Values estimated by a neural network for known or invented materials

glassy Al19.8Hf11.7W3.9O64.7
functional: ML-r2SCAN with HSE06's shift
remark: a learned potential made the glass; this method failed a lab check
predicted Tauc gap: 4.34 eV